Surrogate-model predictions

1. monoclinic HfO₂, sodium at an interstitial site adjacent to a barium dopant on a hafnium site: estimated HSE06 hybrid DFT (remark: shallow levels aren't counted) transition level above valence band (+1/-1) 1.39 eV
2. BN (F4̄3m), calcium dopant on a boron site adjacent to a calcium dopant on a boron site: ML-HSE06 hybrid DFT (remark: shallow levels aren't counted) transition level above valence band (0/-1) 1.51 eV
3. antiferrodistortive O₃SrTi, tin dopant on a titanium site adjacent to a magnesium dopant on a titanium site: ML-HSE06 hybrid DFT (remark: shallow levels aren't counted) transition level above valence band (0/-2) 0.77 eV
4. B4 OZn, manganese at an interstitial site adjacent to a sulfur dopant on an oxygen site: ML-HSE06 hybrid DFT (remark: shallow levels aren't counted) transition level above valence band (+3/+2) 0.64 eV
5. zinc-blende GaP (F-43m), La on Ga's site next to interstitial Cr: ML-estimated HSE06 hybrid DFT (remark: shallow levels aren't counted) transition level above valence band (+1/0) 1.39 eV
6. sinoite (N₂OSi₂), vanadium at an interstitial site adjacent to a carbon dopant on a nitrogen site: ML-HSE06 hybrid DFT (remark: shallow levels aren't counted) transition level above valence band (-1/-2) 6.15 eV
7. β-CSi, sulfur dopant on a silicon site adjacent to a nitrogen dopant on a carbon site: ML-estimated HSE06 hybrid DFT (remark: shallow levels aren't counted) transition level above valence band (+3/+2) 0.31 eV
8. cubic AsGa, vacant gallium site adjacent to a niobium dopant on a gallium site: ML-estimated HSE06 hybrid DFT (remark: shallow levels aren't counted) transition level above valence band (-1/-2) 1.04 eV